Sr4Mg3Ag (space group P4/mmm) by ML-r2SCAN meta-GGA → cohesive energy Ec 1.97 eV atom⁻¹